Within ML-DFT-r2SCAN, LaSr3N3 [P63/mmc, no. 194] is found to have a largest phonon DOS gap of 6 cm^-1.

Within ML-r2SCAN+rVV10, Cs2AgPaTe4 [P2/m, no. 10] is found to have a largest phonon DOS gap of 7 cm^-1.

Within ML-DFT-r2SCAN, LiDyO2 [Pnma] is found to have a largest phonon DOS gap of 18 cm^-1.

Within ML-DFT-r2SCAN, Th2CuC2 [I4/mmm] is found to have a largest phonon DOS gap of 181 cm^-1.

Within ML-DFT-r2SCAN, samarium tantalate [I41/amd, no. 141] is found to have a largest phonon DOS gap of 198 cm^-1.

Within ML-r2SCAN+rVV10, Cs2Ni3Te4 [Fmmm, no. 69] is found to have a largest phonon DOS gap of 22 cm^-1.

CuC10Co4H4S4Cl2 [P-1, no. 2] was studied in ML-r2SCAN+rVV10, where its largest phonon DOS gap equals 1632 cm^-1.

Within ML-DFT-r2SCAN, Ba6Y2W3O18 [R-3m, no. 166] is found to have a largest phonon DOS gap of 73 cm^-1.